Properties predicted by machine learning for known or invented materials (not simulated directly).

| Crystal | Space group | Functional | Elastic constant C44 [GPa] |
|---|---|---|---|
| TiTa2Cu3 | P4/mmm, No. 123 | ML-DFT (r2SCAN) | 97 |
| Hg4SiO4 | I41/a, No. 88 | ML-r2SCAN+rVV10 | 12 |
| Nd3NiGa3Si2 | P-62m, No. 189 | ML-DFT (r2SCAN) | 73 |
| Ta4NbGeB2 | I4/mcm, No. 140 | ML-DFT (r2SCAN) | 184 |
| PbCr2O4 | Pmmn, No. 59 | ML-r2SCAN+U | 27 |
| BaU2O6 | Pnma | ML-r2SCAN+U | 48 |
| HfNiCuIn | F-43m, No. 216 | ML-DFT (r2SCAN) | 87 |
| Ba3Au2As | P-3m1, No. 164 | ML-DFT (r2SCAN) | 17 |
| Fe4Ni3Ru3Pt2 | R-3m | ML-DFT (r2SCAN) | 76 |
| ordered La2Mg0.25Zn0.75GeSe5 | P2/m, No. 10 | ML-DFT (r2SCAN) | 30 |
| Y2NiSiCo4 | Amm2, No. 38 | ML-DFT (r2SCAN) | 47 |
| Be15TiS16 | I-43m, No. 217 | ML-DFT (r2SCAN) | 67 |